Properties predicted by machine learning for real and hypothetical materials (not calculations).

Q: What does ML-r2SCAN+rVV10 give for GeSe4Sr3 (space group Pmm2) (300 K)?
A: The median speed of heat-carrying phonons is 1.93 km s⁻¹.

Q: What does ML-r²SCAN give for Na3NbO6W (space group Pmn21) (300 K)?
A: The median speed of heat-carrying phonons is 2.86 km s⁻¹.

Q: What does ML-r2SCAN+U give for MgRhErO4 (space group Imma) (at 300 K)?
A: The median speed of heat-carrying phonons is 2.85 km s⁻¹.

Task: estimate the ML-r²SCAN result for B6TeSe2S6 (space group I41md) (at 300 K).
Answer: median speed of heat-carrying phonons 3.31 km s⁻¹

Q: What does ML-r²SCAN give for ordered Ga0.5In0.5F3 (space group R-3) (300 K)?
A: The median speed of heat-carrying phonons is 2.94 km s⁻¹.

Q: What does ML-r2SCAN+rVV10 give for K4P2Sr (space group R-3m) (300 K)?
A: The median speed of heat-carrying phonons is 2.12 km s⁻¹.

Q: What does ML-r²SCAN give for Li2MoO6Ti (space group R3) (300 K)?
A: The median speed of heat-carrying phonons is 3.75 km s⁻¹.

Q: What does ML-r²SCAN give for Ag2MnSe4Si (space group I-42m) (300 K)?
A: The median speed of heat-carrying phonons is 1.33 km s⁻¹.

Q: What does ML-r²SCAN give for Ba2O2Se2Si (space group P21/m) (300 K)?
A: The median speed of heat-carrying phonons is 1.90 km s⁻¹.

Task: estimate the ML-r²SCAN result for PbSe3O4 (space group Fm-3m) (at 300 K).
Answer: median speed of heat-carrying phonons 1.56 km s⁻¹

Q: What does ML-r²SCAN give for ordered Mg0.5Zn0.5S (space group Pmc21) (300 K)?
A: The median speed of heat-carrying phonons is 2.70 km s⁻¹.

Task: estimate the ML-r2SCAN+rVV10 result for Bi2MnS4 (space group C2/m) (at 300 K).
Answer: median speed of heat-carrying phonons 1.66 km s⁻¹

Task: estimate the ML-r²SCAN result for Ca2Zn2Sb2O (space group P63/mmc) (at 300 K).
Answer: median speed of heat-carrying phonons 2.25 km s⁻¹

Q: What does ML-r2SCAN+rVV10 give for NaS4Tl2U (space group P2/m) (300 K)?
A: The median speed of heat-carrying phonons is 1.47 km s⁻¹.

Task: estimate the ML-r²SCAN result for MoN4Zn3 (space group Pmn21) (300 K).
Answer: median speed of heat-carrying phonons 3.00 km s⁻¹

Q: What does ML-r²SCAN give for F5Se4 (space group P21/c) (300 K)?
A: The median speed of heat-carrying phonons is 1.40 km s⁻¹.